crystal & symmetry & method & reflectance (650 nm) [%] \\
\hline
tetragonal YbPd₂Ge₂ & I4/mmm & ML-r2SCAN & 61 \\
monoclinic Rh₂Ti₉ & Pc & ML-r2SCAN & 59 \\
cubic V₂MoPd & Fm3̄m & ML-r2SCAN & 63 \\
tetragonal Sc₁₆Al₇AgIr₁₆ & P4/mbm & ML-r2SCAN & 56 \\
cubic V₄Ni₂N & Fd3̄m & ML-r2SCAN & 58 \\
tetragonal Ba₂In₄Ga₃Sn & P4̄m2 & ML-r2SCAN & 60 \\
tetragonal ordered Mg₀.₂Zn₀.₈ & I4/m & ML-r2SCAN & 89 \\
tetragonal Ta₁₄B₄N₂₁ & I4/mmm & ML-r2SCAN & 61 \\
La2Fe3InSi4 & P-4m2 & ML-r2SCAN & 49 \\
Pt5GaIn3 & P63/mcm & ML-r2SCAN & 60 \\
monoclinic Ti₂V₇CoSnRh & P2 & ML-r2SCAN & 62 \\
Cu3Au7 & C2/m & ML-r2SCAN & 74 \\
tetragonal Zr₆Fe₆Ni₈Ag₃ & P4/mbm & ML-r2SCAN & 58 \\
orthorhombic Pt₅In₂Ge & Pbam & ML-r2SCAN & 61 \\
trigonal Mg₆FeCoAg & P3̄m1 & ML-r2SCAN & 64 \\
CuAg4Zn4 & I4/mmm & ML-r2SCAN & 82 \\
orthorhombic La₂Cu₅Ga & Cmcm & ML-r2SCAN & 65 \\
TaPdZn & P63/mmc & ML-r2SCAN & 64 \\
tetragonal Ba₂Rh₄PdSn₃ & P4̄m2 & ML-r2SCAN & 54 \\
monoclinic In₈Sb₃ & C2/m & ML-r2SCAN+rVV10 & 78 \\
AlBi4Au6 & P-1 & ML-r2SCAN & 72 \\
tetragonal Y₂Rh₄In₃Sb & P4̄m2 & ML-r2SCAN & 55 \\
Ta2CuZn3 & P63/mmc & ML-r2SCAN & 57 \\
tetragonal Y₂NiRuSi₂ & P4̄m2 & ML-r2SCAN & 51 \\
tetragonal ScIrInAl₄ & P4/mmm & ML-r2SCAN & 51 \\
cubic YAuCuIn & F4̄3m & ML-r2SCAN & 69 \\
monoclinic Zr₃Ir₇Si₄ & C2/m & ML-r2SCAN & 51 \\
orthorhombic Sr₃CaRh & Ima2 & ML-r2SCAN & 57 \\
tetragonal Pd₈Te & I4/mmm & ML-r2SCAN & 71 \\
tetragonal Ca₂Cr₃ZnAs₄ & P4̄m2 & ML-r2SCAN & 32 \\
hexagonal CaMgTl & P6̄2m & ML-r2SCAN & 67 \\
tetragonal PdFeIr₄Zn₂ & P4/mmm & ML-r2SCAN & 61 \\